Machine-learning estimates, not calculations

{"compound": "AgMg(110) in contact with ZrO2(001) (tetragonal zirconia structure)", "method": "ML-estimated r2SCAN+rVV10", "remark": "this method failed a lab check: a work of adhesion's change between two substrates", "work of separation [J/m²]": 1.05}
{"compound": "ZrIr3(110) grown on rhombohedral LaAlO3(10-14)", "method": "ML-estimated r2SCAN+rVV10", "remark": "this method failed a lab check: work of separation", "work of separation [J/m²]": 2.12}
{"compound": "TiSb2(101) grown on Al(111)", "method": "ML-estimated r2SCAN+rVV10", "work of separation [J/m²]": 1.53}
{"compound": "I-42d CuGaSe2(110) on R-3m SrCN2(01-12)", "method": "ML-estimated r2SCAN+rVV10", "work of separation [J/m²]": 0.91}
{"compound": "Co2FeAl(111) grown on InBi(001)", "method": "ML-estimated r2SCAN+rVV10", "work of separation [J/m²]": 2.26}
{"compound": "HgIn(01-12) grown on Bi(01-12)", "method": "ML-estimated r2SCAN+rVV10", "work of separation [J/m²]": 0.77}
{"compound": "P4/nmm HfSiS(001) on Pnma Ba3GeO(010)", "method": "ML-estimated r2SCAN+rVV10", "remark": "this method failed a lab check: work of separation", "work of separation [J/m²]": 0.78}
{"compound": "P63/mmc Re(0001) on I4/mmm La2O2Te(101)", "method": "ML-estimated r2SCAN+rVV10", "remark": "this method failed a lab check: work of separation", "work of separation [J/m²]": 0.81}
{"compound": "TiIr3(100) grown on Mo(110)", "method": "ML-estimated r2SCAN+rVV10", "work of separation [J/m²]": 5.9}
{"compound": "Fe(110) in contact with LaPO4(010) (monazite structure)", "method": "ML-estimated r2SCAN+rVV10", "remark": "this method failed a lab check: a work of adhesion's change between two substrates", "work of separation [J/m²]": 0.78}
{"compound": "Ti5Te4(110) grown on GeSb2Te4(0001)", "method": "ML-estimated r2SCAN+rVV10", "remark": "this method failed a lab check: work of separation", "work of separation [J/m²]": 0.37}
{"compound": "Pt(001) on NbC(001) (rock salt structure)", "method": "ML-estimated r2SCAN+rVV10", "remark": "this method has passed no lab check, and failed one on pairs that react", "work of separation [J/m²]": 3.46}